CaNi3Al2 (space group No. 191) by ML-r2SCAN -> electron-phonon resistivity at 300 K 9.5 μΩ-cm
Au3FeCoPd (space group No. 99) by ML-r2SCAN -> incompressibility 163 GPa
NaBe3TaO6 (space group No. 167), (11-23) slab by ML-r2SCAN -> surface energy per unit area 1.12 J m⁻²
amorphous GeO2-Sc2O3 (molar ratio 86.4:13.6) by ML-r2SCAN+rVV10 (remark: a learned potential made the glass) -> tensile modulus 69 GPa
amorphous As49S27Sb24 by ML-r2SCAN+D3 (remark: a learned potential made the glass) -> E_form 0.01 eV per atom
Co(0001) coating on CaF2(111) (fluorite type) by ML-r2SCAN+rVV10 with HSE06 band edges -> Schottky barrier to the conduction band 3.79 eV
amorphous Zr52Fe44La4 oxide by ML-r2SCAN (remark: a learned potential made the glass) -> static dielectric constant 20.9
Mg2FeB6 (space group No. 55) by ML-r2SCAN -> ω_p 2.14 eV
Rb2PuO3 (space group No. 12) by ML-r2SCAN -> conduction-band effective mass 13.7 m_0
ZrSiTe–monolayer ZrSe2 interface by ML-r2SCAN+rVV10 -> work of adhesion W_adh for rigid separation 0.27 J m⁻²
amorphous GeO2–ZrO2–HfO2–Bi2O3 (68.4 mol% GeO2, 23.5 mol% ZrO2, 6.1 mol% HfO2, 2 mol% Bi2O3) by ML-r2SCAN+rVV10 (remark: a learned potential made the glass) -> E_form -2.25 eV per atom
Y2Tc3Ga (space group No. 166) by ML-r2SCAN, quasi-harmonic to first order -> average linear CTE at room temperature (r2SCAN) 8.5 ppm/°C
Si8H24F6N7NiBi (space group P-1), (010) surface, from the bulk band edges by ML-r2SCAN+rVV10 -> ionization energy 4.48 eV
La7Bi3O10Cl10 (space group No. 6) by ML-PBE0 -> predicted electronic band gap 5.58 eV
Hg0.0625Zn0.6875Cd0.25Se/Zn0.6875Mg0.3125Se0.5625Te0.4375 heterojunction on Hg0.4375Cd0.5625S(001) by ML-HSE06 with spin–orbit coupling (remark: this method failed a lab check) -> conduction band offset of Zn0.6875Mg0.3125Se0.5625Te0.4375 with respect to Hg0.0625Zn0.6875Cd0.25Se 0.71 eV
AgAu2Zn2 (space group C2/m) by ML-r2SCAN -> ω_p 8.05 eV
La10Y10Si17Sn17 (space group P4/mmm) by ML-r2SCAN -> incompressibility 70 GPa
TiCoGa5 (space group No. 127) by ML-r2SCAN -> incompressibility 121 GPa
SrHf4N6 (space group No. 65), neutral nitrogen vacancy, N-rich by ML-r2SCAN -> formation enthalpy 3.09 eV
amorphous Nb42W37Mo21 by ML-r2SCAN (remark: a learned potential made the glass; the modulus is about 15% above a fully relaxed glass's) -> tensile modulus 156 GPa
amorphous Ta41La33Si17Ti9 oxide by ML-r2SCAN (remark: a learned potential made the glass) -> static dielectric constant 17.9
Mo (space group Im-3m), dilute La solute by ML-r2SCAN -> solution energy referenced to the solute's elemental chemical potential 3.39 eV
RaAs2O7 (space group No. 4) by ML-HSE06 -> ε_inf 2.72
MoRh (space group No. 11), (102) slab by ML-PBEsol -> vacuum work function 4.71 eV